{"compound": "tetragonal HfBa2O4", "space_group": "I4/mmm, no. 139", "system": "point defect K_Ba", "method": "ML-DD-RSH-CAM", "remark": "further charges may be stable", "transition level above valence band (+1/0) [eV]": 1.3}
{"compound": "In4Al3P7", "space_group": "Imm2", "system": "Al on P's site", "method": "ML-hybrid DFT (HSE06)", "remark": "further charges may be stable", "transition level above valence band (+1/0) [eV]": 0.9}
{"compound": "ZnGeO3", "space_group": "Pnma", "system": "O vacancy", "method": "ML-r2SCAN with HSE06 band edges", "remark": "further charges may be stable", "transition level above valence band (+1/0) [eV]": 3.1}
{"compound": "orthorhombic GaScSr2O5", "system": "point defect Eu_Sr", "method": "ML-r2SCAN with HSE06 band edges", "remark": "further charges may be stable", "transition level above valence band (+1/0) [eV]": 2.6}
{"compound": "orthorhombic Zn4CdTe4S", "space_group": "Imm2, no. 44", "system": "point defect Rh_Cd", "method": "ML-hybrid DFT (HSE06)", "remark": "further charges may be stable", "transition level above valence band (+1/0) [eV]": 0.1}
{"compound": "orthorhombic CuK2P", "space_group": "Cmcm, no. 63", "system": "point defect La_K", "method": "ML-r2SCAN+rVV10 with HSE06 band edges", "remark": "further charges may be stable", "transition level above valence band (+1/0) [eV]": 1.5}
{"compound": "rhombohedral Mg2P2Se6", "space_group": "R-3, no. 148", "system": "point defect Cl_Se", "method": "ML-DD-RSH-CAM", "remark": "further charges may be stable", "transition level above valence band (+1/0) [eV]": 1.4}
{"compound": "monoclinic ordered Mg0.75Zn0.25O", "space_group": "Cm, no. 8", "system": "point defect Sc_Zn", "method": "ML-r2SCAN with HSE06 band edges", "remark": "further charges may be stable", "transition level above valence band (+1/0) [eV]": 4.2}
{"compound": "tetragonal BeHgTe2", "space_group": "I-42d, no. 122", "system": "point defect Te_i", "method": "ML-r2SCAN with HSE06 band edges", "remark": "further charges may be stable", "transition level above valence band (+1/0) [eV]": 0.4}
{"compound": "triclinic MgCu2Si4O12", "space_group": "P-1, no. 2", "system": "point defect N_O", "method": "ML-DD-RSH-CAM", "remark": "further charges may be stable", "transition level above valence band (+1/0) [eV]": 1.7}
{"compound": "Ga2Sn2SeS5", "space_group": "R-3", "system": "Sn on Ga's site", "method": "ML-r2SCAN+rVV10 with HSE06 band edges", "remark": "further charges may be stable", "transition level above valence band (+1/0) [eV]": 0.8}
{"compound": "tetragonal CdMgGe2As4", "space_group": "I-4, no. 82", "system": "point defect In_Cd", "method": "ML-DD-RSH-CAM", "remark": "further charges may be stable", "transition level above valence band (+1/0) [eV]": 1.2}
{"compound": "Dy2ZnS4", "space_group": "Pnma", "system": "Pr on Zn's site", "method": "ML-r2SCAN with HSE06 band edges", "remark": "further charges may be stable; 4f levels left out", "transition level above valence band (+1/0) [eV]": 3.1}
{"compound": "tetragonal BaGeAs2", "space_group": "I-42d, no. 122", "system": "point defect As_Ba", "method": "ML-DD-RSH-CAM", "remark": "further charges may be stable", "transition level above valence band (+1/0) [eV]": 0.2}
{"compound": "orthorhombic ZrPb3O5", "space_group": "Pca21, no. 29", "system": "point defect O_i", "method": "ML-r2SCAN with HSE06 band edges", "remark": "further charges may be stable", "transition level above valence band (+1/0) [eV]": 0.5}
{"compound": "tetragonal Be3MgS4", "space_group": "I-42m, no. 121", "system": "point defect Fe_Mg", "method": "ML-hybrid DFT (HSE06)", "remark": "further charges may be stable", "transition level above valence band (+1/0) [eV]": 0.9}
{"compound": "Zn2V2O7", "space_group": "C2/c", "system": "C on O's site", "method": "ML-hybrid DFT (HSE06)", "remark": "further charges may be stable", "transition level above valence band (+1/0) [eV]": 2.7}
{"compound": "tetragonal Mo2Th7O16", "space_group": "I4/mmm, no. 139", "system": "point defect Ti_Th", "method": "ML-hybrid DFT (HSE06)", "remark": "further charges may be stable", "transition level above valence band (+1/0) [eV]": 0.2}
{"compound": "Mn2HgGeTe4", "space_group": "Pmn21", "system": "Sb on Ge's site", "method": "ML-hybrid DFT (HSE06)", "remark": "further charges may be stable", "transition level above valence band (+1/0) [eV]": 0.8}
{"compound": "orthorhombic YAcSi3C3N10", "space_group": "P212121, no. 19", "system": "vanadium on the Ac site", "method": "ML-r2SCAN with HSE06 band edges", "remark": "further charges may be stable", "transition level above valence band (+1/0) [eV]": 1.1}
{"compound": "orthorhombic AlBeGeN3", "space_group": "Cmc21, no. 36", "system": "point defect S_N", "method": "ML-r2SCAN with HSE06 band edges", "remark": "further charges may be stable", "transition level above valence band (+1/0) [eV]": 4.2}
{"compound": "hexagonal Ti3N4", "space_group": "P63/m, no. 176", "system": "point defect Ti_i", "method": "ML-r2SCAN with HSE06 band edges", "remark": "further charges may be stable", "transition level above valence band (+1/0) [eV]": 2.2}
{"compound": "K2Cd2Te2Se", "space_group": "C2/m", "system": "Sb on Se's site", "method": "ML-r2SCAN+rVV10 with HSE06 band edges", "remark": "further charges may be stable", "transition level above valence band (+1/0) [eV]": 0.4}
{"compound": "SrTi2O2(PO4)2", "space_group": "P21/c", "system": "H on O's site", "method": "ML-r2SCAN with HSE06 band edges", "remark": "further charges may be stable", "transition level above valence band (+1/0) [eV]": 3.7}